A fitted model's guesses for real and hypothetical materials:

trigonal S6SrV2 (P-31m, No. 162) was studied in ML-DFT (r2SCAN), where its ab-plane effective electron mass equals 2.00 m0.

rhombohedral MgNi2O36Sr6Te9 (R-3m, No. 166) was studied in ML-DFT (r2SCAN), where its ab-plane effective electron mass equals 0.46 m0.

rhombohedral C3H9Ga (R-3, No. 148) was studied in ML-r²SCAN+rVV10, where its ab-plane effective electron mass equals 0.75 m0.

SrPtIrO6 (P-31c) was studied in ML-DFT (r2SCAN), where its ab-plane effective electron mass equals 7.4 m0.

tetragonal K5Na6O11OsRe (P4/nmm, No. 129) was studied in ML-DFT (r2SCAN), where its ab-plane effective electron mass equals 10.0 m0.

Within ML-r²SCAN+rVV10, rhombohedral Ce3H6O18P4V2 (R3, No. 146) is found to have an ab-plane effective electron mass of 47 m0.

Within ML-DFT (r2SCAN), Y3Ge2AuO8 (P4/m) is found to have an ab-plane effective electron mass of 0.86 m0.

MgI2 (P3m1) was studied in ML-r²SCAN+rVV10, where its ab-plane effective electron mass equals 0.46 m0.

tetragonal BaO4PbRb2 (I-42m, No. 121) was studied in ML-DFT (r2SCAN), where its ab-plane effective electron mass equals 0.52 m0.

InGa3Ag4S8 (I-42d) was studied in ML-DFT (r2SCAN), where its ab-plane effective electron mass equals 0.182 m0.

CsZnMoF6 (P-31c) was studied in ML-r²SCAN+U, where its ab-plane effective electron mass equals 0.59 m0.

Within ML-r²SCAN+rVV10, rhombohedral Bi3S3Sb (R-3, No. 148) is found to have an ab-plane effective electron mass of 0.228 m0.

Within ML-r²SCAN+rVV10, tetragonal Cl4InTl (I4_1/amd, No. 141) is found to have an ab-plane effective electron mass of 1.28 m0.

RbTl2LaCl6 (R-3) was studied in ML-r²SCAN+U+rVV10, where its ab-plane effective electron mass equals 9.1 m0.

rhombohedral AgN4Na3O12 (R32, No. 155) was studied in ML-DFT (r2SCAN), where its ab-plane effective electron mass equals 1.94 m0.

trigonal BiCsI6Mg (P312, No. 149) was studied in ML-r²SCAN+rVV10, where its ab-plane effective electron mass equals 1.09 m0.